{"formula": "Pnma BaCu2Se2(101) on I4/mmm Ba4As2O(001)", "xc": "ML-r²SCAN+rVV10 with HSE06 band edges", "valence band discontinuity ΔEv (positive if higher in BaCu2Se2) [eV]": -0.33}
{"formula": "Ba2PaBi3", "sg": "No. 12", "xc": "ML-r²SCAN+rVV10", "remark": "without LO-TO splitting", "highest phonon wavenumber at q = 0 (without LO–TO splitting) [cm-1]": 128}